# Predictions of a model fitted to DFT for real and hypothetical materials (not first-principles results)

## Li3InSb2 [Ibam, orthorhombic]
ML-DFT-r2SCAN results
reflectance (450 nm): 44.7 %

## Y3Co2Ir [Cmmm, orthorhombic]
ML-DFT-r2SCAN results
reflectance (450 nm): 46.8 %

## ScMg3 [Pmm2, orthorhombic]
ML-DFT-r2SCAN results
reflectance (450 nm): 56.5 %

## Mo5Mn4Fe [P4/mmm, tetragonal]
ML-DFT-r2SCAN results
reflectance (450 nm): 57.7 %

## Al2Ga4Ni3Ru3 [Cmmm, orthorhombic]
ML-DFT-r2SCAN results
reflectance (450 nm): 44.2 %

## Zr2Zn [Cmcm, orthorhombic]
ML-DFT-r2SCAN results
reflectance (450 nm): 56.3 %

## CrMnNi6 [P4/mmm, tetragonal]
ML-DFT-r2SCAN results
reflectance (450 nm): 64.3 %

## Ba2AlAs3 [Pmm2, orthorhombic]
ML-r2SCAN+rVV10 results
reflectance (450 nm): 34.3 %

## Ba17Mg8In3 [Ibam, orthorhombic]
ML-DFT-r2SCAN results
reflectance (450 nm): 49.0 %

## SrCaPd2As2 [P-3m1, trigonal]
ML-DFT-r2SCAN results
reflectance (450 nm): 41.8 %

## Rh2In3 [Immm]
ML-DFT-r2SCAN results
reflectance (450 nm): 37.3 %

## LiMg6N4 [P-43m]
ML-DFT-r2SCAN results
reflectance (450 nm): 15.4 %

## Ti4Se3S3 [Pmma, orthorhombic]
ML-r2SCAN+rVV10 results
reflectance (450 nm): 33.0 %

## La14Zn13CoAg [P1, triclinic]
ML-DFT-r2SCAN results
reflectance (450 nm): 60.8 %

## BaMgPbSn2 [I-4m2, tetragonal]
ML-DFT-r2SCAN results
reflectance (450 nm): 56.2 %

## ZrV8GePt5W3 [F-43m, cubic]
ML-DFT-r2SCAN results
reflectance (450 nm): 58.7 %

## Sb2Ir3Si [R-3m]
ML-DFT-r2SCAN results
reflectance (450 nm): 48.9 %

## Hf3Ru2Pt [P4/mmm, tetragonal]
ML-DFT-r2SCAN results
reflectance (450 nm): 40.3 %

## Ag2AuSb [P4/mmm, tetragonal]
ML-DFT-r2SCAN results
reflectance (450 nm): 62.9 %

## RhAs3 [P4/nmm, tetragonal]
ML-r2SCAN+rVV10 results
reflectance (450 nm): 54.5 %

## La2Pd4Al3Bi [P-4m2, tetragonal]
ML-DFT-r2SCAN results
reflectance (450 nm): 43.7 %

## Hf2AgGa3 [Immm, orthorhombic]
ML-DFT-r2SCAN results
reflectance (450 nm): 49.8 %

## BaPtAl4 [Pmma, orthorhombic]
ML-DFT-r2SCAN results
reflectance (450 nm): 54.8 %

## AgIn3Te3Ge2 [P-62m, hexagonal]
ML-DFT-r2SCAN results
reflectance (450 nm): 57.9 %

## Sc2PdCu [Amm2, orthorhombic]
ML-DFT-r2SCAN results
reflectance (450 nm): 41.7 %

## YHf6Au6 [Immm, orthorhombic]
ML-DFT-r2SCAN results
reflectance (450 nm): 47.7 %

## Ce2Zn7Co7Pd2 [I-4]
ML-DFT-r2SCAN results
reflectance (450 nm): 55.5 %

## Sr4ZnGa2 [I4/mmm, tetragonal]
ML-DFT-r2SCAN results
reflectance (450 nm): 52.5 %

## YPt3Sb [P4/m, tetragonal]
ML-DFT-r2SCAN results
reflectance (450 nm): 52.3 %

## U2Ni2In [P4/mbm, tetragonal]
ML-DFT-r2SCAN results
reflectance (450 nm): 51.8 %

## Sr2Zn3AuIn4 [P-4m2, tetragonal]
ML-DFT-r2SCAN results
reflectance (450 nm): 53.1 %

## YbAuAl2 [Cmcm, orthorhombic]
ML-DFT-r2SCAN results
reflectance (450 nm): 56.1 %